Machine-learning estimates, not calculations

surrogate HSE06 predicts that interstitial La atoms in the +1 charge state in SiC (4H) has a hopping barrier for long-range diffusion of 2.34 eV.

surrogate r2SCAN predicts that bromine migration by the vacancy mechanism in TaC (Fm-3m) (rock-salt, on C's site, paired with a vacancy of C) has a migration energy of 3.66 eV.

ML-estimated r2SCAN predicts that Sn interstitial [+4] in fluorite CaF2 has a migration energy of 2.8 eV.

surrogate r2SCAN gives the 0 state of Zn_Si–V_Si pair in Si (diamond-cubic) a migration barrier of 1.35 eV.

ML-predicted r2SCAN gives Br in interstitial configuration, q = -1 in rhombohedral YOF a rate-limiting migration barrier of 1.18 eV.

ML-r2SCAN gives the Ba_N–V_N complex in TaN (WC-type) a kinetic barrier to long-range diffusion of 4.49 eV.

ML-estimated HSE06 gives C interstitial in the +2 charge state in bixbyite In2O3 a migration enthalpy of 1.69 eV.

estimated r2SCAN gives migration of interstitial strontium in HfO2 (Pca21) (polar orthorhombic, charge +2) a kinetic barrier to long-range diffusion of 2.05 eV.

estimated r2SCAN predicts that He interstitial in bcc Nb has a migration barrier of 0.11 eV.

surrogate r2SCAN predicts that B migration by the vacancy mechanism in ZnO (P63mc) (wurtzite, on Zn's site, paired with a vacancy of Zn, charge -1) has a migration barrier of 2.03 eV.

estimated r2SCAN predicts that the interstitial Mn atom in the 0 charge state in Si2N2O (orthorhombic) has a migration barrier of 0.41 eV.

ML-predicted HSE06 predicts that interstitial tantalum diffusion in Cu2O (Pn-3m) (cuprite, charge +5) has a rate-limiting migration barrier of 1.29 eV.

estimated HSE06 predicts that the -3 state of the Y_Sc-V_Sc pair in Sc2O3 (Ia-3) (bixbyite) has a rate-limiting migration barrier of 2.82 eV.

estimated r2SCAN predicts that Mg-site Sn with an adjacent Mg vacancy [-2] in MgO (Fm-3m) (rock-salt) has a migration barrier of 2.46 eV.

estimated r2SCAN predicts that vacancy-mediated hydrogen diffusion in Ni (Fm-3m) (fcc, on Ni's site, paired with a vacancy of Ni) has a migration energy of 0.86 eV.

surrogate HSE06 gives the +3 state of Ta in interstitial configuration in litharge-type SnO a diffusion barrier of 1.31 eV.

surrogate r2SCAN gives substitutional Te on the N sublattice diffusing with a N vacancy carrying total charge -2 in wurtzite GaN a migration enthalpy of 4.56 eV.

ML-estimated HSE06 predicts that the +1 state of S_int in zinc-blende ZnSe has an activation energy for migration of 0.92 eV.

ML-predicted HSE06 gives the interstitial Pd atom in charge state +1 in WS2 (P63/mmc) (bulk 2H) a long-range migration barrier of 0.75 eV.

estimated r2SCAN gives the -2 state of Mo(Sn) diffusing via V(Sn) in SnO2 (P42/mnm) (rutile) an activation energy for migration of 3.77 eV.

estimated r2SCAN predicts that interstitial Cr atoms with charge +6 in rutile TiO2 has a migration barrier of 0.89 eV.

ML-r2SCAN gives Au in interstitial configuration [+3] in ZrO2 (P42/nmc) (tetragonal) a kinetic barrier to long-range diffusion of 2.16 eV.

ML-predicted r2SCAN gives O-site S with an adjacent O vacancy in charge state +2 in rhombohedral LiTaO3 an energy barrier for diffusion (excluding formation) of 2.05 eV.

surrogate HSE06 predicts that diffusing N interstitials in charge state -3 in ZnS (F-43m) (zinc-blende) has a migration barrier of 1.75 eV.

ML-r2SCAN predicts that the Pd interstitial, q = +3 in β-Ga2O3 has an activation energy for migration of 0.87 eV.

ML-estimated r2SCAN predicts that Ni_i in the +1 charge state in Al2O3 (R-3c) (corundum) has a kinetic barrier to long-range diffusion of 1.96 eV.

ML-r2SCAN predicts that O migration by the interstitial mechanism in Al (Fm-3m) (fcc) has a rate-limiting migration barrier of 1.05 eV.

ML-r2SCAN predicts that interstitial tantalum diffusion in La2O3 (P-3m1) (hexagonal, charge +2) has a migration barrier of 1.56 eV.

ML-r2SCAN predicts that Fe_Si bound to a nearest-neighbour Si vacancy in NiSi2 (fluorite-type) has a long-range migration barrier of 1.77 eV.

estimated HSE06 predicts that the interstitial Cr atom in charge state +2 in BN (hexagonal) has a hopping barrier for long-range diffusion of 0.55 eV.

ML-HSE06 gives the interstitial B atom in charge state +3 in GeO2 (P42/mnm) (rutile) a migration barrier of 1.02 eV.

ML-predicted r2SCAN gives mobile interstitial Mn [+1] in zinc-blende ZnTe a migration enthalpy of 0.45 eV.